Estimates, from a fitted model

Columns: ML-estimated hardness [HV]; ML-estimated highest Γ-point phonon frequency [THz]
Ta₀.₉₃Re₀.₀₇ 320, 5.83
Ti0.7Al0.3N 2100, 19.3
GdRu3Br 420, 8.85
SrCe3MnFe6Sn7 410, 7.83
Ti₃AsTe 594, 9.67
Zr₀.₉₇Y₀.₀₃O₁.₉₇₁ 1100, 22.0
SiBSe 742, 28.5
hexagonal Mo₂Gd (P6₃/mmc, no. 194) 410, 7.65
BaScCuTe3 200, 6.13
CrCoC₂ 1500, 27.2
CdCo₆As₆ 800, 9.75
HfNbMoTiYC₅ 2200, 21.5
EuLuCuS₃ 240, 8.71
cubic Ge₆S (Pm3̄m, no. 221) 390, 9.19
Mn₅P₂ 735, 12.7
PtSb₀.₅₇Bi₁.₀₅In₀.₃ 440, 5.40
RbGe6 (Cmcm) 340, 7.72
KB₄ 1900, 36.8
Nd₃GaC 400, 9.91
K₂WGeO₆ 575, 28.1
Fe₀.₁₁Ni₀.₈₉ 180, 8.95
Zr₀.₂₅Ti₀.₇₅ 240, 6.63
HfCoFePtB 1000, 15.6
Mn₄.₉₇Fe₀.₀₃Ge 582, 8.80
Hf₅Si₄ 1200, 12.9
NdSiIr₃ 800, 11.2
Cd₄Sn₃Te₄Se₃ 130, 5.49
Sc₂CoSi₂ 1100, 12.4
NiGeTe 567, 7.55
orthorhombic CaZr₂O₅ (Cmcm, no. 63) 1000, 22.6
TiPt2 430, 6.30
NbTaVW 503, 8.75